Rough figures, taken from calculations and perturbed at random

compound	space group	system	method	remark	result
cubic O₃Y₂	Ia3̄	Oᵢ–Si_Y pair	approximate HSE06	the host may rearrange around Si_Y–O_i(0)	E_bind for neutral defects (isolated defects minus complex) 3.36 eV
4H-SiC	P63mc	B on Si's site next to F on C's site	approximate HSE06	-	E_bind for neutral defects (isolated defects minus complex) 4.19 eV
wurtzite GaN	P63mc	F on N's site next to a vacancy of Ga	approximate HSE06	-	E_bind for F_N²⁺ + V_Ga²⁻ -> (F_N-V_Ga)⁰ (isolated defects minus complex) 3.42 eV
monoclinic O₂Zr	-	Cl_O–Ca_Zr pair	approximate HSE06	the host may rearrange around Ca_Zr–Cl_O(+2); a lower state of Ca_Zr–Cl_O(+2) may be missing; the host may rearrange around Ca_Zr(0)	E_bind for Ca_Zr⁰ + Cl_O²⁺ -> (Ca_Zr-Cl_O)²⁺ (isolated defects minus complex) 1.06 eV
m-HfO₂	-	S_O–Ca_Hf pair	approximate HSE06	-	E_bind for Ca_Hf²⁻ + S_O²⁺ -> (Ca_Hf-S_O)⁰ (isolated defects minus complex) 1.9 eV
InGaZnO4	P2/m	Al on Zn's site next to interstitial O, an ordered alloy	approximate HSE06	-	E_bind for neutral defects (isolated defects minus complex) 0.85 eV
rhombohedral perovskite AlLaO₃	-	Mg_Al–Mg_Al pair	approximate HSE06	the host may rearrange around Mg_Al–Mg_Al(+2)	E_bind for Mg_Al⁺ + Mg_Al⁺ -> (Mg_Al-Mg_Al)²⁺ (isolated defects minus complex) 0.21 eV
diamond cubic Si	-	Siᵢ–As_Si pair	approximate HSE06	-	E_bind for As_Si⁺ + Siᵢ²⁺ -> (As_Si-Siᵢ)³⁺ (isolated defects minus complex) -0.89 eV
α-quartz O₂Si	-	Liᵢ–Hf_Si pair	approximate HSE06	-	E_bind for Hf_Si⁰ + Liᵢ⁺ -> (Hf_Si-Liᵢ)⁺ (isolated defects minus complex) 0.32 eV
diamond-cubic Ge	-	Fᵢ–Ga_Ge pair	approximate HSE06	-	E_bind for Ga_Ge⁻ + Fᵢ⁺ -> (Ga_Ge-Fᵢ)⁰ (isolated defects minus complex) 0.52 eV
sapphire (Al₂O₃)	-	Zr_Al–Zr_Al pair	approximate HSE06	-	E_bind for Zr_Al⁰ + Zr_Al⁰ -> (Zr_Al-Zr_Al)⁰ (isolated defects minus complex) 1.55 eV
zincblende AsGa	-	Hᵢ–Zn_Ga pair	approximate HSE06	-	E_bind for Fermi energy at the conduction band edge (isolated defects minus complex) -0.07 eV
hexagonal La₂O₃	-	Oᵢ–Si_La pair	approximate HSE06	the host may rearrange around Si_La–O_i(-3)	E_bind for Si_La⁻ + Oᵢ²⁻ -> (Si_La-Oᵢ)³⁻ (isolated defects minus complex) 0.93 eV
C	Fd3̄m	V_C–Sn_C pair	approximate HSE06	-	E_bind for neutral defects (isolated defects minus complex) 9.66 eV
Si2N2O	Cmc21	N on O's site next to N on O's site	approximate HSE06	-	E_bind for N_O⁺ + N_O⁺ -> (N_O-N_O)²⁺ (isolated defects minus complex) 2.07 eV
HfZrO4	Pc	Al on Hf's site next to Y on Hf's site, an ordered alloy	approximate HSE06	the host may rearrange around Al_Hf–Y_Hf(0)	E_bind for neutral defects (isolated defects minus complex) 1.4 eV
zincblende Si₀.₅Ge₀.₅	F4̄3m	Fᵢ–V_Si pair, chemically ordered alloy	approximate HSE06	v_Si–F_i(-2) can rearrange into a lower defect; F_i can rearrange into a lower defect	E_bind for V_Si⁻ + Fᵢ⁻ -> (V_Si-Fᵢ)²⁻ (isolated defects minus complex) 1.51 eV